ML-DFT-r2SCAN gives Ho2Na2B2TeO10 (P2_1/c, No. 14) an ε_∞ of 3.2.
ML-DFT-r2SCAN predicts that Hf2TiMoSi2 (P-4m2) has a bulk elastic modulus of 167 GPa.
ML-DFT-r2SCAN gives GaRhSr (P4/nmm, No. 129) an electrical resistivity at 300 K of 32 μΩ-cm.
ML-DFT-r2SCAN gives Lu2Al3CoNb3 (P-62m, No. 189) a Drude plasma energy ħΩ_p of 2.5 eV.